Estimates, from a fitted model

Columns: ML-estimated point of fusion [K]; ML-estimated highest zone-centre phonon frequency [wavenumbers]; ML-estimated polycrystalline bulk modulus [GPa]; ML-estimated Debye temperature [K]
Sb2Ru3S2 (space group #199) | 1500, 410, 120, 322
SnMgAs2 (space group #122) | 1000, 300, 55, 265
HfNb2 | 2100, 220, 140, 185
Rb3P3Hg6S4F22 | 680, 840, 28, 176
B6H3TeSe2 (space group C2/c) | 740, 3300, 20, 257
SnCl4 (tin tetrachloride) | 290, 400, 8, 135
Pd2Gd | 1700, 200, 120, 233
Cd0.69Sr0.31F2 | 1400, 370, 76, 314
BaAl2S4 (barium thioaluminate) | 1600, 520, 38, 291
AlCs3I6 | 710, 250, 10, 94.9
ClBr | 220, 410, 7.5, 128
Li2SeO3 | 900, 850, 40, 389
SmK3Br6 | 940, 190, 13, 142
LuBr3 (lutetium bromide) | 1200, 210, 18, 136
Pb4ScK5Br16 | 750, 200, 15, 129
NdLi3Br6 | 800, 240, 23, 190
NaLiTa3N8 | 1500, 970, 140, 439
Sn2TlCs3I8 | 750, 110, 13, 112
GaScSr2S5 (space group #36) | 1500, 420, 56, 314
In1.98Sn0.02S3 | 1300, 360, 57, 243
Cs0.45Rb1.55 | 330, 130, 2.4, 51.0
MgCd3S4 | 1600, 340, 60, 236
Ag9BiTe6 | 980, 170, 47, 139
Pr26Al9Ru8 | 1000, 260, 57, 187